A fitted model's guesses for possibly hypothetical materials.

## Hf$_2$Co$_2$La (I4/mmm, #139)
ML-r2SCAN results
phonon free energy at 100 K: 18 meV atom⁻¹

## In$_7$Ca (Fm$\bar{3}$m, #225)
ML-r2SCAN results
absorption cross section per unit volume of a small sphere in water from 400 to 700 nm: 6.3 μm²/μm³